Values estimated by a neural network for materials that may not exist:

We ran ML-r2SCAN on HoTi4B4 (space group #137) and found that its average sound speed v_avg is 4.95 km s⁻¹.
When GeTi2O6 (space group R3) is calculated with ML-r2SCAN, the average sound speed v_avg is 4.52 km s⁻¹.
When Zr6In2Si3Ag4Rh15 (space group P-31m) is calculated with ML-r2SCAN, the average sound speed v_avg is 2.86 km s⁻¹.
When LaInAuTe3 (space group P21/m) is calculated with ML-r2SCAN+rVV10, the average sound speed v_avg is 1.62 km s⁻¹.
We ran ML-r2SCAN on MgCu4Si (space group F-43m) and found that its average sound speed v_avg is 3.40 km s⁻¹.
We ran ML-r2SCAN on Mg2Pd8As (space group #123) and found that its average sound speed v_avg is 2.59 km s⁻¹.
When Ca2Zn3CuAg (space group #12) is calculated with ML-r2SCAN, the average sound speed v_avg is 2.22 km s⁻¹.
When ScZr2Rh3 (space group P4/mmm) is calculated with ML-r2SCAN, the average sound speed v_avg is 1.95 km s⁻¹.
We ran ML-r2SCAN on CaNiV3 (space group #107) and found that its average sound speed v_avg is 3.18 km s⁻¹.
When Mg7ZnGa5Rh4C2 (space group #12) is calculated with ML-r2SCAN, the average sound speed v_avg is 3.11 km s⁻¹.
We ran ML-r2SCAN on YAl2Ge2 (space group #164) and found that its average sound speed v_avg is 3.32 km s⁻¹.
We ran ML-r2SCAN on SrMnZn2In2 (space group #164) and found that its average sound speed v_avg is 2.51 km s⁻¹.